Gd₅IMg₃ (P6₃/mcm) / ML-r2SCAN meta-GGA / Drude plasma frequency: 1.86 eV
a-B₀.₂C₀.₇₁N₀.₀₉ (density 2.812 g/cm³) / ML-r2SCAN meta-GGA (remark: a learned potential made the glass) / low-frequency dielectric constant: 12.8
monolayer zirconium disulfide/silver (111) interface / ML-r²SCAN+rVV10 with HSE06 band edges (remark: this method failed a lab check) / Schottky barrier to the conduction band: 0.29 eV
boron subphosphide (0001) [R3̄m] on an indium monoselenide (0001) [P6̄m2] substrate / ML-r²SCAN+rVV10 with HSE06 band edges / valence band lineup (B₆P measured from InSe): -1.62 eV